Machine-learning estimates, not calculations

Calculations on B-terminated MgB2(10−14) with a Ti(0001) overlayer with ML-predicted r2SCAN+rVV10 (remark: this method has passed no lab check, and failed one on pairs that react) yield a W_sep of 3.57 J/m².
With ML-predicted r2SCAN+rVV10, we obtain for Fm-3m YSb(100) on R-3m MgCN2(01-12) (remark: this method failed a lab check: work of separation) a W_sep of 0.45 J/m².
Calculations on Pbam Y4C5(010) on Fm-3m RbBr(110) with ML-predicted r2SCAN+rVV10 (remark: this method failed a lab check: work of separation) yield a W_sep of 0.73 J/m².
Calculations on a Ta3N5(001) (Cmcm)/MgNb2O6(100) (Pbcn) stack with ML-predicted r2SCAN+rVV10 yield a W_sep of 2 J/m².
With ML-predicted r2SCAN+rVV10, we obtain for a TiRe(100) (Pm-3m)/PtGeSe(010) (Pca21) stack (remark: this method failed a lab check: work of separation) a W_sep of 2.95 J/m².
Calculations on an Ir2Si(010) (Pnma)/CaF2(110) (Fm-3m) stack with ML-predicted r2SCAN+rVV10 (remark: this method failed a lab check: work of separation) yield a W_sep of 0.49 J/m².
Calculations on a NiGe(001) (Pnma)/NiSi3P4(100) (I-42m) stack with ML-predicted r2SCAN+rVV10 (remark: this method failed a lab check: work of separation) yield a W_sep of 2.02 J/m².
Calculations on a NdPt2(110) (Fd-3m)/HfB2(10-11) (P6/mmm) stack with ML-predicted r2SCAN+rVV10 yield a W_sep of 3.41 J/m².
Calculations on a Ta2B(101) (I4/mcm)/BP(100) (F-43m) stack with ML-predicted r2SCAN+rVV10 (remark: this method failed a lab check: work of separation) yield a W_sep of 4.62 J/m².
Calculations on Li2O(110) with an Al3Sc(111) overlayer with ML-predicted r2SCAN+rVV10 (remark: this method failed a lab check: a work of adhesion's change between two substrates) yield a W_sep of 1.33 J/m².
Calculations on a Bi(01-12) (R-3m)/Cu3Au(100) (Pm-3m) stack with ML-predicted r2SCAN+rVV10 yield a W_sep of 2 J/m².
Calculations on NbC(110) with an Os(0001) overlayer with ML-predicted r2SCAN+rVV10 (remark: this method has passed no lab check, and failed one on pairs that react) yield a W_sep of 5.02 J/m².
With ML-predicted r2SCAN+rVV10, we obtain for a LaPd3(110) (Pm-3m)/LaOF(100) (P4/nmm) stack (remark: this method failed a lab check: work of separation) a W_sep of 1.7 J/m².
With ML-predicted r2SCAN+rVV10, we obtain for a La(100) (Fm-3m)/KBr(110) (Fm-3m) stack (remark: this method failed a lab check: work of separation) a W_sep of 0.46 J/m².
Calculations on Pnma PtSi(011) on Pm-3m YPd3(111) with ML-predicted r2SCAN+rVV10 yield a W_sep of 2.99 J/m².
Calculations on Pnma HfSi(110) on P63/mcm Ti5Si3(10-10) with ML-predicted r2SCAN+rVV10 yield a W_sep of 4.05 J/m².
With ML-predicted r2SCAN+rVV10, we obtain for a Fe3O4(110) (Fd-3m)/Cs2ZrCl6(110) (Fm-3m) stack (remark: this method failed a lab check: work of separation) a W_sep of 0.45 J/m².
With ML-predicted r2SCAN+rVV10, we obtain for a LaPd3(100) (Pm-3m)/Bi(01-15) (R-3m) stack a W_sep of 2.02 J/m².
Calculations on a SrTl(100) (Pm-3m)/NdTe(100) (Fm-3m) stack with ML-predicted r2SCAN+rVV10 yield a W_sep of 0.92 J/m².
With ML-predicted r2SCAN+rVV10, we obtain for a FeRh(100) (Pm-3m)/Cu15Si4(100) (I-43d) stack a W_sep of 3.56 J/m².
With ML-predicted r2SCAN+rVV10, we obtain for P4/mcc NbTe4(111) on Fddd TiSi2(001) a W_sep of 1.47 J/m².
With ML-predicted r2SCAN+rVV10, we obtain for B-terminated MgB2(0001) with a NiAl(110) overlayer (remark: this method has passed no lab check, and failed one on pairs that react) a W_sep of 4.08 J/m².
Calculations on a Cr2AlC(0001) (P63/mmc)/Li(110) (Im-3m) stack with ML-predicted r2SCAN+rVV10 yield a W_sep of 2.19 J/m².
Calculations on R-3m Bi4Se3(0001) on Pm-3m TbZn(111) with ML-predicted r2SCAN+rVV10 yield a W_sep of 2.78 J/m².